Estimates, from a fitted model

ML-estimated volume per atom [Å³]:
U2.75Gd0.25C4O10N6 is 16.0
Ca8Th16O2 is 32
PuZrCd3Os is 21
Sr7UCu3Os2O17 is 13.3
Na3Th2I8 is 38
NpBC is 12.7
Li4CaU3O12 is 12.2
KPuO5F is 15.6
LiNp12Br25 is 30
Th2V3CoO12 is 13.4
BaUGeO6 is 16.0
U3Cu2C2O16 is 15.0
U7Ag3As5O35 is 15.3
CdHg(SeThN)4 is 21
RbU2O4F5 is 17.0
U4Co7As6 is 15.6
UCs3Se4O16 is 18.5
Cs2NaNpCl6 is 32
K6Np2H2Se4O21 is 16.2
UCo0.67Ni0.33As2 is 17.9
Sr7U2GeSi2O19 is 15.2
Rb2NpPd3S6 is 24